Properties predicted by machine learning for materials that may not exist

| compound | functional | remark | work of separation W_sep [J/m^2] |
|---|---|---|---|
| TlErS2(0001) (R-3m) grown on Bi2O2Te(101) (I4/mmm) | ML-r²SCAN+rVV10 | this method failed a lab check | 0.3 |
| BaF2(111) (Fm-3m) grown on Na(111) (Im-3m) | ML-r²SCAN+rVV10 | this method failed a lab check | 0.4 |
| ThCu2P2(0001) (P-3m1) grown on InNbO4(010) (P2/c) | ML-r²SCAN+rVV10 | this method failed a lab check | 0.9 |
| Fm-3m LiBr(100) on R-3c GaBO3(10-11) | ML-r²SCAN+rVV10 | this method failed a lab check | 0.6 |
| HfRu(110) (Pm-3m) grown on BeS(110) (F-43m), lattice match 2 | ML-r²SCAN+rVV10 | this method failed a lab check | 1.8 |
| NbB2(0001) (P6/mmm) grown on Si(111) (Fd-3m), lattice match 2 | ML-r²SCAN+rVV10 | this method failed a lab check | 4.1 |
| P63/mmc NbSe2(0001) on P-4m2 Ga2AsP(100) [zincblende (110)] | ML-r²SCAN+rVV10 | this method failed a lab check | 0.3 |
| InP(110) (F-43m) grown on HgCdTe2(100) (P-4m2) [zincblende (110)] | ML-r²SCAN+rVV10 | this method failed a lab check | 0.6 |